Estimated by a model fitted to DFT

## TiSb2(101)/Ir(111) interface
ML-estimated r²SCAN+rVV10 results
interfacial work of separation: 3.35 J m-2

## AgGaTe2(110)/ZnF2(101) interface
ML-estimated r²SCAN+rVV10 results
interfacial work of separation: 0.4 J m-2

## Ti5Te4(100)/InGaO3(0001) interface
ML-estimated r²SCAN+rVV10 results
remark: this method failed a lab check: work of separation
interfacial work of separation: 0.94 J m-2

## Al3Sc(111)/NbC(001) (rock salt type)
ML-estimated r²SCAN+rVV10 results
remark: this method has passed no lab check, and failed one on pairs that react
interfacial work of separation: 2.13 J m-2

## SrGa4(112)/VN(100) interface
ML-estimated r²SCAN+rVV10 results
interfacial work of separation: 1.01 J m-2

## Pt2Si3(0001)/Si(110) interface
ML-estimated r²SCAN+rVV10 results
remark: this method failed a lab check: work of separation
interfacial work of separation: 2.54 J m-2

## P4/nmm ZrSiSe(001) on Fm-3m LiF(100)
ML-estimated r²SCAN+rVV10 results
remark: this method failed a lab check: work of separation
interfacial work of separation: 0.27 J m-2

## PdGe(011)/Ni2Ge(100) interface
ML-estimated r²SCAN+rVV10 results
interfacial work of separation: 2.19 J m-2

## SrPd5(10-10)/CoSi2(110) interface
ML-estimated r²SCAN+rVV10 results
interfacial work of separation: 4.02 J m-2

## Cu(100)/YPO4(110) interface
ML-estimated r²SCAN+rVV10 results
remark: this method failed a lab check: work of separation
interfacial work of separation: 0.75 J m-2

## Pt(111)/Ta-terminated Ta2AlC(0001) (211 MAX type)
ML-estimated r²SCAN+rVV10 results
remark: this method has passed no lab check, and failed one on pairs that react
interfacial work of separation: 6.01 J m-2

## TiH2(101)/RbBr(110) interface
ML-estimated r²SCAN+rVV10 results
remark: this method failed a lab check: work of separation
interfacial work of separation: 0.27 J m-2